Estimated by a model fitted to DFT

* P63/mmc Ru(0001) on Im-3m Li(111): ML-r²SCAN+rVV10 work of interfacial separation 2.44 J/m2
* P-3m1 Ni2In3(0001) on Fm-3m Co2MnSi(111): ML-r²SCAN+rVV10 work of interfacial separation 3.17 J/m2
* AgMg (110) deposited on orthorhombic perovskite-type LaGaO₃ (100): ML-r²SCAN+rVV10 (remark: this method failed a lab check: a work of adhesion's change between two substrates) work of separation (WoS) 1.36 J/m2
* P6₃/mmc Re (0001) on a Fm-3m Cs₂GeF₆ (111) substrate: ML-r²SCAN+rVV10 (remark: this method failed a lab check: work of separation) work of interfacial separation 0.32 J/m2
* Fd-3m LaNi₂ (111) on an I4/mmm In (101) substrate: ML-r²SCAN+rVV10 work of interfacial separation 2.34 J/m2
* P6₃/mmc PdTe (0001) on a Pa-3 PdAs₂ (111) substrate: ML-r²SCAN+rVV10 work of interfacial separation 2.23 J/m2
* P6₃/mmc Ti₂GaN (10-11) on a P6/mmm AlB₂ (0001) substrate: ML-r²SCAN+rVV10 work of interfacial separation 3.79 J/m2
* TiAl (101) deposited on Mo-terminated A15-type Mo₃Si (001): ML-r²SCAN+rVV10 (remark: this method has passed no lab check, and failed one on pairs that react) work of separation (WoS) 3.65 J/m2